| Compound | Method | Remark | Threshold-voltage change (ΔV$_{TH}$) [V] |
|---|---|---|---|
| amorphous SiO2/HfO2 with an oxide layer of 75% Eu and 25% Y | ML-r²SCAN | a learned potential made the glass; this method failed a lab check; the HfO2 is largely crystalline | -0.404 |
| amorphous SiO$_2$–HfO$_2$ dielectric stack incorporating a layer of Cs–Y–O with cation fractions of 75% Cs and 25% Y | ML-r²SCAN | a learned potential made the glass; this method failed a lab check; the HfO2 is largely crystalline | -1.790 |
| amorphous SiO$_2$–HfO$_2$ dielectric stack incorporating a layer of Al–Pa–O with cation fractions of 50% Al and 50% Pa | ML-r²SCAN | a learned potential made the glass; this method failed a lab check; the HfO2 is largely crystalline | -0.006 |
| a-SiO$_2$/boron oxide/a-HfO$_2$ heterostructure with an interlayer cation sheet density of 3.6×10¹⁴ cm⁻² | ML-r²SCAN | a learned potential made the glass; this method failed a lab check; the HfO2 is largely crystalline | -0.140 |